Values estimated by a neural network for possibly hypothetical materials.

[ML-r2SCAN+rVV10] melt-quenched amorphous lead tantalum oxide (Ta/(Pb+Ta) = 0.37) (remark: a learned potential made the glass): E = 40.6 GPa
[ML-HSE] Cu₂NpTiS₄ in P2/m: predicted band-gap energy = 0.15 eV
[ML-HSE] CaAs in P-62m, O(As) (remark: further charges may be stable): (+/0) thermodynamic transition level above the valence band edge = 0.04 eV
[ML-r2SCAN+rVV10 with HSE06 band edges] film of TaN (10-10) (P-6m2) on tetragonal Si₃Ge (110) [diamond structure (100)] (remark: this method failed a lab check): Ec − EF at the interface = 0.30 eV
[ML-r2SCAN+rVV10] melt-quenched amorphous Zn–Ga–As–Sb (16 at.% Zn, 14 at.% Ga, 63 at.% As and 7 at.% Sb) (remark: a learned potential made the glass): E = 47.5 GPa
[ML-r²SCAN] a-SiO₂/a-HfO₂ (oxide layer: 75% Sr + 25% Zr) (remark: a learned potential made the glass; this method failed a lab check; the HfO2 is largely crystalline): ΔVT = -0.946 V
[ML-r²SCAN] Hf (hafnium metal) in P6₃/mmc, dilute Rh solute: ΔH_sol (elemental solute reference) = -0.20 eV
[ML-r2SCAN+rVV10] Fdd2 PtF4(100) on Pm-3m NbRh3(100) (remark: this method failed a lab check): work of separation = 3.94 J/m²
[ML-r2SCAN+rVV10] TiO₂ (110) (P4₂/mnm) covered by cubic LaPb₃ (110), coincidence cell 4 (remark: this method failed a lab check): work of separation = 1.43 J/m²
[ML-r²SCAN] Mg₂RuAl₃ in P4/mmm, (111) slab: work function Φ = 4.00 eV
[ML-HSE06 with spin–orbit coupling] interface of GaAs₁₋ₓPₓ (x = 0.25) with Ge, coherently strained to (001)-oriented GaAs (remark: this method failed a lab check): barrier height for holes going from GaAs₀.₇₅P₀.₂₅ to Ge = -0.64 eV
[ML-r²SCAN] NaCO2 in Imm2, (110) surface: ionization potential = 5.69 eV
[ML-r²SCAN] crystalline Ti3TaN4 on amorphous Al2O3 with 2 O/nm² between them (remark: a learned potential made the glass; this method failed a lab check): Φm,eff = 4.14 eV
[ML-r2SCAN+rVV10] melt-quenched amorphous aluminum phosphorus hafnium oxide (P/(Al+P+Hf) = 0.17, Hf/(Al+P+Hf) = 0.04) (remark: a learned potential made the glass): material density = 3.29 g/cm^3
[ML-r2SCAN+rVV10 with HSE06 band edges] monolayer h-BN/AuAl₂ (111) interface (remark: this method failed a lab check): Ec − EF at the interface = 2.41 eV
[ML-r2SCAN+rVV10] Cs₂NaCaH₅ in I4mm, (101) slab: surface formation energy = 0.33 J/m²